Sc3WC3 [Cmcm] by ML-GGA-PBEsol => resistivity ρ at 300 K 55 μΩ-cm
AuGeSb [P2_13] by ML-PBEsol+SOC => resistivity ρ at 300 K 39.7 μΩ-cm
V6Cr5Mn [Immm] by ML-PBEsol+SOC => resistivity ρ at 300 K 16.0 μΩ-cm
PrMg2 [P6_3/mmc] by ML-r²SCAN => resistivity ρ at 300 K 100 μΩ-cm
LaGe [Cmcm] by ML-r²SCAN => resistivity ρ at 300 K 61 μΩ-cm
HoBeSi [P4/nmm] by ML-r²SCAN => resistivity ρ at 300 K 21.4 μΩ-cm
Li2PdH3 [Immm] by ML-r²SCAN => resistivity ρ at 300 K 10.0 μΩ-cm
ordered Mg0.6Cd0.4ZrSn0.4Ge0.6 [Cm] by ML-r²SCAN => resistivity ρ at 300 K 55 μΩ-cm
Sc5Zn2Sb [Cmcm] by ML-PBEsol+SOC => resistivity ρ at 300 K 132 μΩ-cm
NiPdTa [Im-3m] by ML-r²SCAN => resistivity ρ at 300 K 24.0 μΩ-cm
BaZrIn6N4 [Pm] by ML-r²SCAN => resistivity ρ at 300 K 39.0 μΩ-cm
Hf2Sc2HgBi5Sb [P4/nmm] by ML-r²SCAN => resistivity ρ at 300 K 37.5 μΩ-cm